Task: estimate the ML-r2SCAN result for monoclinic intermetallic Pt₂Cu₃ [C2/m, No. 12].
Answer: reflectance (650 nm) 67 %

Q: What does ML-r2SCAN+rVV10 give for orthorhombic intermetallic Sr₆ZrPt [Amm2, No. 38]?
A: The reflectance (650 nm) is 62 %.

Q: What does ML-r2SCAN give for La3ZnCoSnIr4 [P21/m]?
A: The reflectance (650 nm) is 54 %.

Q: What does ML-r2SCAN give for tetragonal intermetallic Mn₂CuSn [P4/mmm, No. 123]?
A: The reflectance (650 nm) is 55 %.

Q: What does ML-r2SCAN give for orthorhombic Zr₃Ni₄Ge₄ (zirconium nickel germanide) [Immm, No. 71]?
A: The reflectance (650 nm) is 51 %.

Task: estimate the ML-r2SCAN result for SmRh2Zn5 [Immm].
Answer: reflectance (650 nm) 69 %

Q: What does ML-r2SCAN give for monoclinic intermetallic In₂ZnGa [P2₁/m, No. 11]?
A: The reflectance (650 nm) is 85 %.

Task: estimate the ML-r2SCAN result for orthorhombic intermetallic Sr₂In₁₀Ru₅Au₃ [Cmcm, No. 63].
Answer: reflectance (650 nm) 51 %

Task: estimate the ML-r2SCAN result for tetragonal SrLaPd₂As₂ (strontium lanthanum palladium arsenide) [P-4m2, No. 115].
Answer: reflectance (650 nm) 39 %

Task: estimate the ML-r2SCAN result for orthorhombic Hf₃CBi [Cmcm, No. 63].
Answer: reflectance (650 nm) 50 %

Task: estimate the ML-r2SCAN result for orthorhombic intermetallic Sr₃GaAg₂ [Cmmm, No. 65].
Answer: reflectance (650 nm) 57 %

Task: estimate the ML-r2SCAN result for orthorhombic intermetallic Ca₃PtAu₂ [Cmmm, No. 65].
Answer: reflectance (650 nm) 60 %